Please note that all values here are machine-learned estimates of the indicated method's results, not actual calculations or measurements. Some random noise has been added.

The table lists the ML-predicted HSE06 defect-pair binding energy (all species neutral, positive for attraction) for substitutional Be on the Ge site as a nearest neighbour of Ca occupying one Ge site in SiGe as 1.1 eV.
In ML-predicted r2SCAN, the segregation energy (best interface site versus semiconductor bulk, negative values favour pile-up) associated with the Sb-on-Si substitution at the plane of contact between ZrSi2 (C49) and Si(110) (remark: an idealized interface) is about -1.5 eV.
With the ML-predicted HSE06 functional, the pairwise binding energy for an extra Ag atom between lattice sites and the Sn-on-La substitution on neighbouring sites in LaAlO3 (R-3c) (remark: all defects neutral) works out to 2.7 eV.
The pair binding energy that ML-predicted HSE06 assigns to one Ag atom in an interstitial position and the Mn interstitial side by side in BAs (remark: all defects neutral) is about 0.8 eV.
Modelling one Co atom in place of a host Si atom and Sn on a host lattice site side by side in Si (Fd-3m) with ML-predicted HSE06, one finds that the pairing energy (isolated neutral defects minus neutral pair, positive if bound) is about 0.28 eV.
For the interfacial work of separation (both surfaces relaxed, impurity retained by the one that binds it more strongly) of Mo(110) in contact with rock salt-type CaO(110) across an interface containing B at a coverage of 3/4 ML (remark: this method failed a lab check: a work of adhesion's change between two substrates), ML-predicted r2SCAN+rVV10 yields 3.1 J/m².
[ML-predicted r2SCAN] The segregation energy (energy change on moving the dopant from inside the semiconductor to its most stable interface site) for an interface between TaIr3 and Si(001) containing a single In atom replacing Si (remark: an idealized interface) is -1.65 eV.
The binding energy (cost of moving the two defects far apart, all species neutral) that ML-predicted HSE06 assigns to the Pd_i defect and the Pd_Cd substitutional defect in adjacent positions in the zinc-blende CdTe lattice is 1.07 eV.
Based on ML-predicted HSE06, the neutral-interstitial binding energy for one C atom in an interstitial position attached to a vacancy whose nearest neighbours include four Te in Si (Fd-3m) is estimated at 1.0 eV.
In this work, the film-substrate work of separation (including relaxation, with the impurity remaining on the surface where it is more stable) for Sn(100)/NbN(001) (rock salt structure) with 6.2e14 O atoms per square centimetre between film and substrate (remark: this method has passed no lab check, and failed one on pairs that react) at the ML-predicted r2SCAN+rVV10 level is about 1.1 J/m².
For a system consisting of the defect in Ge (Fd-3m) made by adding one Ru atom in an interstitial position to a complex of one vacancy and four Zn on adjoining lattice sites (remark: all defects neutral), the ML-predicted HSE06 interstitial trapping energy is 1.96 eV.
ML-predicted HSE06 interstitial trapping energy for interstitial Zr added to a single Te4V defect in silicon (remark: all defects neutral): 0.4 eV.
Turning to the 1NN complex of one Nb atom in an interstitial position with Cu on the Ge sublattice in SiGe (F-43m), the ML-predicted HSE06 binding energy (separated minus paired, all defects neutral) amounts to 2.4 eV.
In this work, the pair binding energy for the 1NN complex of interstitial Ag with Hf at a site normally held by Si in silicon (remark: all defects neutral) at the ML-predicted HSE06 level is about 2.0 eV.
For an interstitial Sc atom at the interface of amorphous Ta0.7Ga0.3O2.2 on Si(001) (remark: an idealized interface; a learned potential made the glass), the interface segregation energy at the ML-predicted r2SCAN level of theory is about -4.1 eV.
For the relaxed interfacial work of separation for the interface between Cu(001) and ζ-Fe2N-type V2C(111) containing S impurities at 4.5e14 cm⁻² (remark: this method has passed no lab check, and failed one on pairs that react), the ML-predicted r2SCAN+rVV10 value is 1.6 J/m².
The binding energy (cost of moving the two defects far apart, all species neutral) that ML-predicted HSE06 assigns to the Ni interstitial in the first coordination shell of one Cr atom in an interstitial position in SiGe, ordered as zinc blende (the real alloy is random) is 1.1 eV.
The ML-predicted HSE06 number for the defect-defect binding energy of a complex of the O_i defect and the As-on-Si substitution at nearest-neighbour separation in Si2N2O (remark: all defects neutral) is about 4.40 eV.
